Estimated by a model fitted to DFT

## MnPd(110) (P4/mmm) with a Ni(111) (Fm-3m) overlayer
estimated r2SCAN+rVV10 results
work of separation W$_{sep}$: 3.7 J/m^2

## Pt(111) (Fm-3m) with a CuAu(001) (P4/mmm) overlayer
estimated r2SCAN+rVV10 results
work of separation W$_{sep}$: 4.3 J/m^2

## I4/mmm Sr4As2O(001) on Fm-3m YN(100)
estimated r2SCAN+rVV10 results
work of separation W$_{sep}$: 0.6 J/m^2

## YSe(100) (Fm-3m) with a Hf$_2$Si(001) (I4/mcm) overlayer
estimated r2SCAN+rVV10 results
work of separation W$_{sep}$: 1.9 J/m^2

## P63/mmc Nb2GaC(0001) on R-3m LiCoO2(0001)
estimated r2SCAN+rVV10 results
remark: this method failed a lab check: work of separation
work of separation W$_{sep}$: 0.8 J/m^2

## P6222 NbGe2(0001) on Fm-3m LiCl(100)
estimated r2SCAN+rVV10 results
remark: this method failed a lab check: work of separation
work of separation W$_{sep}$: 0.6 J/m^2

## P63/mmc Mo2GaC(10-10) on Pm-3m VIr3(110)
estimated r2SCAN+rVV10 results
work of separation W$_{sep}$: 3.3 J/m^2

## BaSe(100) (Fm-3m) with a Co$_3$O$_4$(110) (Fd-3m) overlayer
estimated r2SCAN+rVV10 results
work of separation W$_{sep}$: 1.3 J/m^2